ML estimates (not first-principles results):

Calculations on hexagonal SrLi₂Co₂Pd₃ (P6mm, hexagonal) with ML-HSE06 yield a predicted E_g of 0.0 eV.
With ML-r2SCAN, we obtain for hexagonal Zr₅TiSiSb (P6̄m2, hexagonal) a plasma frequency ω_p of 2.3 eV.
Calculations on the orthorhombic Y₃InTe₂ (001) surface (Immm, orthorhombic) with ML-r2SCAN+rVV10 yield a vacuum work function of 3.5 eV.
With ML-r2SCAN, we obtain for the (0001) surface of Ca2SiO4 (P-3m1) (from the bulk band edges) a VBM depth below vacuum of 4.2 eV.
With ML-r2SCAN, we obtain for orthorhombic La₃Mn₃Si₂Ge₄ (Pnnm, orthorhombic) a formation energy of -0.7 eV per atom.
With ML-r2SCAN, we obtain for the cubic TiTa₂Mo (111) surface (F4̄3m, cubic) a vacuum work function of 3.7 eV.
Calculations on the a-Ta₂O₅/SiGe interface with ML-r2SCAN with hybrid band edges (remark: a learned potential made the glass; this method failed a lab check) yield a conduction band offset (CBO, barrier for electrons) of 0.9 eV.
Calculations on La2YAl10Pd2Pt3 (I4/mmm) with ML-r2SCAN yield a plasma frequency ω_p of 4.1 eV.
Calculations on the (101) surface of ZrRe4Ge2 (P42/mnm) with ML-r2SCAN yield a surface energy σ of 2.1 J/m².
Calculations on Fe₉₁B₉ glass with ML-r2SCAN (remark: a learned potential made the glass; the modulus is about 15% above a fully relaxed glass's) yield a Young's modulus of elasticity of 153 GPa.
With ML-HSE06, we obtain for monoclinic CaVF₆ (C2/m, monoclinic) a predicted E_g of 3.3 eV.
With ML-r2SCAN, we obtain for monoclinic Ag₃Ni(PO₄)₂ (C2/m, monoclinic) a predicted E_g of 0.0 eV.
Calculations on a vacant Tm site (Vac_Tm) in orthorhombic Ra₂TmInSe₅ (Fdd2, orthorhombic) with ML-HSE06 (remark: further charges may be stable; 4f levels left out) yield a trap level E_t − E_v (0/1+) of 0.7 eV.
With ML-r2SCAN+D3, we obtain for amorphous As₁₀Ge₉₀ (remark: a learned potential made the glass) a per-atom formation energy of -0.1 eV per atom.
Calculations on the tetragonal Rb₂AgH₄ (101) surface (P4₂/mnm, tetragonal) (from the bulk band edges) with ML-r2SCAN yield a VBM depth below vacuum of 3.6 eV.
Calculations on a film of defect chalcopyrite ZnIn₂Se₄(100) on hexagonal ZnO(112̄0) with ML-r2SCAN+rVV10 (remark: this method failed a lab check) yield a separation work of 0.4 J/m².